A fitted model's guesses for materials that may not exist.

[ML-r2SCAN] Nb₈Zn₂CuAgTe₁₆ [F4̄3m]: mean sound speed = 2.19 km/s
[ML-r2SCAN] rhodium silver copper silicide (RhAgCuSi) [F4̄3m]: mean interband ε2 from 800 to 2500 nm = 14.2
[ML-r2SCAN+rVV10 shifted to the HSE06 gap] TaAsH₁₂N₂O₇ [R3̄]: refractive index at 589 nm (along c) = 1.70
[ML-r2SCAN] silver gold oxide (AgAu₄O) [F4̄3m]: daylight through a 10 nm film = 39.5 %
[ML-r2SCAN+SOC] terbium titanium tantalum nitride (TbTiTaN₄) [Pbca]: valence spin splitting = 0.00 meV
[ML-r2SCAN+rVV10] AgBiOCl2 [P4/nmm]: distance to the next conduction band = 0.32 eV
[ML-r2SCAN+rVV10] Ca₃Br₂Si₂P₄ [Amm2]: cohesive energy with spin-orbit coupling = 4.22 eV/atom
[ML-r2SCAN] hafnium molybdenum boride (HfMoB₂) [Amm2]: reflectance (650 nm) = 55.4 %